Surrogate-model predictions

At the ML-r2SCAN+rVV10 level, Pm-3n V3Si(110) on Pm-3m RuAl(110) shows a work of separation of 4.66 J/m².